All results below come from a machine-learned surrogate that estimates what the named method would give; none is a calculation or measurement. Some random noise has been added.

For a system consisting of an interface holding Cl at a dose of 1.1e15 cm^-2 between Pt₃Sn (111) and TiC (001) (rock salt structure) (remark: this method has passed no lab check, and failed one on pairs that react), the ML-estimated r2SCAN+rVV10 interfacial work of separation (both surfaces relaxed, impurity retained by the one that binds it more strongly) is about 1.02 J m-2.
For the relaxed work of separation of Nb (110) deposited over H at a dose of 9.8e14 cm^-2 on Ti-terminated Ti₅Si₃ (0001) (Mn5Si3 structure) (remark: not checked against measurements), ML-estimated DFT-r2SCAN yields 2.18 J m-2.
Estimated work of separation for Cr (110) bonded to NbO (110) (niobium monoxide structure) with Al at a coverage of 0.25 ML in between (remark: this method has passed no lab check, and failed one on pairs that react) (ML-estimated r2SCAN+rVV10): 3.2 J m-2.
Note that the ML-estimated DFT-r2SCAN relaxed work of separation (impurity left on the energetically preferred surface) for Au (111) in contact with Ti-terminated Ti₂SC (0001) (211 MAX structure) across an interface containing 8.1 C atoms per square nanometre (remark: not checked against measurements) is about 1.0 J m-2.
Using ML-estimated DFT-r2SCAN, we find that the work of separation (relaxed, with the impurity staying on whichever surface gives the lower energy) for Sc (0001) on B-terminated HfB₂ (0001) (aluminium diboride structure) with C at 8.4 atoms per nm² where the two meet (remark: not checked against measurements) is 3.5 J m-2.
Entry for Pd (111) in contact with OsO₂ (110) (rutile structure) across an interface containing Cl at an areal density of 5.0 nm^-2 (remark: not checked against measurements): ML-estimated DFT-r2SCAN relaxed separation energy per unit area = 0.7 J m-2.
The table lists the ML-estimated DFT-r2SCAN relaxed separation work for the TiAl (101)/BeAl₂O₄ (101) (olivine structure) junction incorporating Al at a dose of 4.4e14 cm^-2 (remark: not checked against measurements) as 1.40 J m-2.
If you need the work of separation (relaxed, with the impurity staying on whichever surface gives the lower energy) for Ta₂C (011̄2) (anti-CdI2 structure) coated with Cu (111), with N at 2.9 atoms per nm² at the boundary (remark: not checked against measurements), ML-estimated DFT-r2SCAN gives about 2.5 J m-2.
For the work of separation of Pt (111) in contact with La₂O₃ (0001) (A-type sesquioxide structure) across an interface containing an amount of B equivalent to 2/3 ML (remark: this method failed a lab check: a work of adhesion's change between two substrates), ML-estimated r2SCAN+rVV10 yields 2.2 J m-2.
Note on the Pt (001)-on-O-terminated PdCoO₂ (0001) (delafossite structure) interface carrying 8.5 H atoms per square nanometre (remark: not checked against measurements): relaxed adhesion energy (work per area to split the interface, minimized over which surface keeps the impurity) with ML-estimated DFT-r2SCAN is about 0.3 J m-2.
In the ML-estimated DFT-r2SCAN description of Fe (110)/Sn-terminated Zr₂SnC (0001) (211 MAX structure) with 1/2 ML of O between film and substrate (remark: not checked against measurements), the work of separation (relaxed separated slabs minus the joined interface, per unit area, with the impurity on its preferred side) is 0.49 J m-2.
For Cr (110) bonded to HfO₂ (1̄11) (baddeleyite structure) with 1.1e15 F atoms per square centimetre in between (remark: this method failed a lab check: a work of adhesion's change between two substrates), the relaxed interfacial work of separation expected from ML-estimated r2SCAN+rVV10 is about 0.8 J m-2.
The film-substrate work of separation (including relaxation, with the impurity remaining on the surface where it is more stable) for the Nb (110)/HfO₂ (101) (tetragonal zirconia structure) boundary decorated with O at 0.67 monolayer coverage (remark: not checked against measurements), according to ML-estimated DFT-r2SCAN, is 1.1 J m-2.
In the ML-estimated r2SCAN+rVV10 description of an interface holding S at a coverage of 0.58 ML between Rh (001) and PdCoO₂ (011̄2) (delafossite structure) (remark: this method has passed no lab check, and failed one on pairs that react), the work of adhesion (energy per area to part the interface into relaxed surfaces, leaving the impurity where the energy is lower) is 0.9 J m-2.
For a film of Ta (110) on HfO₂ (001) (tetragonal zirconia structure) with 3.9 Zr atoms per square nanometre at the interface (remark: this method failed a lab check: a work of adhesion's change between two substrates), ML-estimated r2SCAN+rVV10 gives the work of separation (relaxed separated slabs minus the joined interface, per unit area, with the impurity on its preferred side) as about 1.9 J m-2.
ML-estimated r2SCAN+rVV10 predicts the relaxed interfacial work of separation for the Tl (0001)/PtCoO₂ (112̄0) (delafossite structure) boundary decorated with B at 1/2 monolayer coverage (remark: this method has passed no lab check, and failed one on pairs that react) to be 0.8 J m-2.
